# Machine-learning estimates for known or invented materials (not first-principles results)

Calculations on TaIr2PdPt5 (P-42m) with ML-r2SCAN meta-GGA yield a density of states at the Fermi level of 0.99 per eV per atom.
Calculations on La5Y3O12 (I2_12_12_1) with ML-r2SCAN meta-GGA yield a Debye temperature ΘD based on the mean phonon frequency ⟨ω⟩ of 528 K.